Properties predicted by machine learning for materials that may not exist (not first-principles results).

* (101) MnPb₂Si₃O₉ surface (space group C2/c, no. 15): ML-r²SCAN surface energy 0.65 J/m²
* HgCa₇Se₈ (space group F4̄3m, no. 216), interstitial selenium diffusion, path: the easiest: ML-HSE06 on a learned potential's paths E_mig 0.53 eV
* trigonal GeO₂(101̄1) deposited on Sr₂B₂O₅(001): ML-r2SCAN+rVV10 (remark: this method failed a lab check) work of separation 1.55 J/m²
* glassy (TiO₂)₀.₆₉₅(Ta₂O₅)₀.₂₂(BaO)₀.₀₈₅: ML-r2SCAN+rVV10 (remark: a learned potential made the glass) mass per unit volume 5.68 g/cm3
* Ag3Cu3P2S8 (space group P1), Ag vacancy: ML-HSE (remark: further charges may be stable) (0/−) charge transition level above the VBM 0.10 eV
* indium orthophosphate (InPO₄) (space group Cmcm, no. 63), (021) facet, from the bulk band edges: ML-HSE ionization energy 9.28 eV
* CaLa₃Y₄Sn₈ (space group I4₁22, no. 98): ML-r²SCAN formation energy from the elements -0.88 eV/atom
* Nd₃PdAlS₇ (space group P6₃, no. 173): ML-r²SCAN hole effective mass mh* 2.61 m_0
* carbon (C) (space group P6₃/mmc, no. 194), dilute solid solution of iron: ML-r2SCAN+rVV10 enthalpy of solution from the pure element 5.31 eV
* Sr₂Pb₄O₉F₂ (space group C2/m, no. 12): ML-r²SCAN ε(0) 13.5
* Cmcm La3TaO7(110) on C2/c MgGeO3(11-1): ML-r2SCAN+rVV10 with HSE06 band edges VBM of La₃TaO₇ relative to MgGeO₃ 1.23 eV
* Co7Cd24NbSb32 (space group Cm), (110) surface: ML-r2SCAN+rVV10 surface energy 0.58 J/m²
* Hf₃Ta₈Al (space group R3m, no. 160): ML-r²SCAN formation energy from the elements 0.00 eV/atom
* Rb₆Y₁₃Sc₄Cu₁₃S₃₅ (space group C2/m, no. 12): ML-r2SCAN+rVV10 (remark: without LO-TO splitting) ω_max(Γ) 375 cm^-1
* Pd₈TlTe₂ (space group C2/m, no. 12), Vac_Pd migration, path: the easiest: ML-r2SCAN on a learned potential's paths E_mig 0.65 eV
* CaAg₆Ga₄ (space group P6̄m2, no. 187): ML-r²SCAN formation energy from the elements -0.13 eV/atom